Surrogate-model predictions

[ML-estimated r²SCAN+rVV10] Imm2 Cu2SnTe3 (101) on Fm-3m Na2Se (111) (remark: this method failed a lab check: work of separation): work per unit area to separate the interface into two free surfaces = 0.27 J/m²
[ML-estimated r²SCAN+rVV10] P6_3/mmc C (0001) on Im-3m Cr (111): work per unit area to separate the interface into two free surfaces = 0.77 J/m²
[ML-estimated r²SCAN+rVV10] P-3m1 PtTe2(0001) on Fm-3m CoO(100) (remark: this method failed a lab check: work of separation): work per unit area to separate the interface into two free surfaces = 0.69 J/m²
[ML-estimated r²SCAN+rVV10] P6_3/mmc AuSn (10-11) on P4_2/mmc PtS (001) (remark: this method failed a lab check: work of separation): work per unit area to separate the interface into two free surfaces = 1.15 J/m²
[ML-estimated r²SCAN+rVV10] P6_222 TaGe2 (10-10) on P2_1 HfZrO4 (001) [ferroelectric hafnia (100)] (remark: this method failed a lab check: work of separation): work per unit area to separate the interface into two free surfaces = 1.63 J/m²
[ML-estimated r²SCAN+rVV10] Fm-3m Cu (100) on Fm-3m PaAs (100): work per unit area to separate the interface into two free surfaces = 2.37 J/m²
[ML-estimated r²SCAN+rVV10] I4/mmm NbGa3(112) on I4/mcm Ni2B(101): work per unit area to separate the interface into two free surfaces = 3.66 J/m²
[ML-estimated r²SCAN+rVV10] P6/mmm NdGa2 (10-11) on Fm-3m HfO2 (110) (remark: this method failed a lab check: work of separation): work per unit area to separate the interface into two free surfaces = 1.46 J/m²
[ML-estimated r²SCAN+rVV10] P21212 Pd7Se4(010) on I4/mmm Ba2HfS4(110) (remark: this method failed a lab check: work of separation): work per unit area to separate the interface into two free surfaces = 1.25 J/m²
[ML-estimated r²SCAN+rVV10] F-43m LiZnP (110) on Cmcm Sr2Ta2O7 (010): work per unit area to separate the interface into two free surfaces = 1 J/m²
[ML-estimated r²SCAN+rVV10] Im-3m Na (100) on Pm-3m ZrRh3 (100): work per unit area to separate the interface into two free surfaces = 1.54 J/m²
[ML-estimated r²SCAN+rVV10] F-43m NiMnSb(110) on I-4 Ni3P(100): work per unit area to separate the interface into two free surfaces = 2.86 J/m²